Estimated by a model fitted to DFT

1. P-3m1 La2O3(0001) on R-3m KErTe2(10-11): ML-r²SCAN+rVV10 W$_{sep}$ 0.55 J/m²
2. R$\bar{3}$m B$_{13}$C$_{2}$(0001) deposited on Fm$\bar{3}$m Ac(100): ML-r²SCAN+rVV10 W$_{sep}$ 2.96 J/m²
3. Cmcm NbB(001) deposited on P$\bar{3}$m1 Sb$_{2}$Te(0001): ML-r²SCAN+rVV10 W$_{sep}$ 1.76 J/m²
4. Pd(111)/MoC(10$\bar{1}$1) interface: ML-r²SCAN+rVV10 (remark: this method has passed no lab check, and failed one on pairs that react) W$_{sep}$ 4.09 J/m²
5. P6$_{3}$/mmc Tl(0001) deposited on Pm$\bar{3}$m LaSn$_{3}$(111): ML-r²SCAN+rVV10 W$_{sep}$ 1.02 J/m²
6. Pm$\bar{3}$m NbRh$_{3}$(100) deposited on Fd$\bar{3}$m Ge(110): ML-r²SCAN+rVV10 (remark: this method failed a lab check: work of separation) W$_{sep}$ 3.94 J/m²
7. P$\bar{6}$2m SrAs(10$\bar{1}$0) deposited on Fm$\bar{3}$m PbS(100): ML-r²SCAN+rVV10 W$_{sep}$ 1.15 J/m²
8. Fm$\bar{3}$m AgCl(100) deposited on P4/nmm LaCuOS(101): ML-r²SCAN+rVV10 W$_{sep}$ 0.93 J/m²
9. Pt$_{3}$Sn(111)/MoSi$_{2}$(001) interface: ML-r²SCAN+rVV10 (remark: this method has passed no lab check, and failed one on pairs that react) W$_{sep}$ 3.56 J/m²
10. P2/c YTaO$_{4}$(010) deposited on P$\bar{1}$ Mg$_{2}$V$_{2}$O$_{7}$(001): ML-r²SCAN+rVV10 W$_{sep}$ 1.85 J/m²
11. P4$_{2}$/mnm CrO$_{2}$(100) deposited on P4$_{2}$/mnm MnF$_{2}$(110): ML-r²SCAN+rVV10 (remark: this method failed a lab check: work of separation) W$_{sep}$ 1.05 J/m²
12. P6$_{3}$/mmc MnAs(10$\bar{1}$0) deposited on P6/mmm YGa$_{2}$(10$\bar{1}$1): ML-r²SCAN+rVV10 W$_{sep}$ 1.62 J/m²
13. Im$\bar{3}$m Li(111) deposited on R$\bar{3}$m Y$_{2}$C(0001): ML-r²SCAN+rVV10 W$_{sep}$ 1.19 J/m²
14. Fm$\bar{3}$m Fe$_{3}$Si(111) deposited on Fm$\bar{3}$m Cs$_{2}$GeF$_{6}$(111): ML-r²SCAN+rVV10 (remark: this method failed a lab check: work of separation) W$_{sep}$ 0.46 J/m²
15. P$\bar{3}$m1 SrMg$_{2}$Bi$_{2}$(0001) deposited on I4/mmm KAgO(101): ML-r²SCAN+rVV10 W$_{sep}$ 0.67 J/m²
16. P$\bar{6}$m2 TaN(11$\bar{2}$0) deposited on Pmc2$_{1}$ ScAlN$_{2}$(100) [wurtzite (11-20)]: ML-r²SCAN+rVV10 (remark: this method failed a lab check: work of separation) W$_{sep}$ 2.73 J/m²
17. P6$_{2}$22 NbGe$_{2}$(10$\bar{1}$1) deposited on P6$_{2}$22 NbSi$_{2}$(10$\bar{1}$1): ML-r²SCAN+rVV10 W$_{sep}$ 4.54 J/m²
18. F$\bar{4}$3m CdS(110) deposited on I4/mmm SnF$_{4}$(001): ML-r²SCAN+rVV10 W$_{sep}$ 0.25 J/m²
19. Pd(001)/zinc blende-structured BN(110) interface: ML-r²SCAN+rVV10 (remark: this method failed its lab check) W$_{sep}$ 1.85 J/m²
20. R-3m RbLaS2(0001) on P312 SrGeTeO6(11-22): ML-r²SCAN+rVV10 W$_{sep}$ 0.34 J/m²
21. Pm-3m NbRh3(111) on Fd-3m YIr2(111): ML-r²SCAN+rVV10 W$_{sep}$ 4.23 J/m²
22. Immm V$_{3}$B$_{4}$(001) deposited on P4/mcc NbTe$_{4}$(100): ML-r²SCAN+rVV10 W$_{sep}$ 2.26 J/m²
23. Pnma Cr$_{3}$C$_{2}$(001) deposited on R32 Ni$_{3}$S$_{2}$(10$\bar{1}$1): ML-r²SCAN+rVV10 W$_{sep}$ 3.3 J/m²
24. R$\bar{3}$m LiPb(10$\bar{1}$1) deposited on Pbca HfO$_{2}$(010): ML-r²SCAN+rVV10 (remark: this method failed a lab check: work of separation) W$_{sep}$ 1.71 J/m²
25. P2$_{1}$/c Pd$_{7}$Se$_{2}$(001) deposited on Pna2$_{1}$ ZnGeN$_{2}$(010): ML-r²SCAN+rVV10 (remark: this method failed a lab check: work of separation) W$_{sep}$ 1.74 J/m²
26. Fm$\bar{3}$m TaC(100) deposited on Fm$\bar{3}$m Ni(110): ML-r²SCAN+rVV10 W$_{sep}$ 3.05 J/m²
27. Ni(111) on CaMoO4(001) (scheelite structure): ML-r²SCAN+rVV10 (remark: this method failed a lab check: a work of adhesion's change between two substrates) W$_{sep}$ 1.02 J/m²
28. P6$_{3}$/mmc Mo$_{2}$GaC(0001) deposited on P4$_{2}$/mnm CoGa$_{3}$(111): ML-r²SCAN+rVV10 W$_{sep}$ 4.07 J/m²
29. P4mm BaTiO3(100) on P4/nmm LaSF(101): ML-r²SCAN+rVV10 W$_{sep}$ 1.21 J/m²
30. P6$_{3}$/mcm Hf$_{5}$Al$_{3}$N(10$\bar{1}$0) deposited on Pnma YScO$_{3}$(001): ML-r²SCAN+rVV10 (remark: this method failed a lab check: work of separation) W$_{sep}$ 1.98 J/m²
31. I4/mcm Pt$_{3}$Ge(101) deposited on I$\bar{4}$ Ti$_{3}$Ge(101): ML-r²SCAN+rVV10 W$_{sep}$ 4.52 J/m²
32. I$\bar{4}$2d CdSiAs$_{2}$(101) deposited on Fm$\bar{3}$m PbS(100): ML-r²SCAN+rVV10 W$_{sep}$ 0.31 J/m²